## SrAgCu2Zr (I-4m2, tetragonal)
ML-r²SCAN results
elastic tensor component C13: 56 GPa

## La2TiZnY2O2 (P-4m2, tetragonal)
ML-r²SCAN results
elastic tensor component C13: 53 GPa

## Fe8Pd (I4/mmm)
ML-r²SCAN results
elastic tensor component C13: 154 GPa

## Ce6Zr4Te10RhO (P3m1, trigonal)
ML-r²SCAN results
elastic tensor component C13: 38 GPa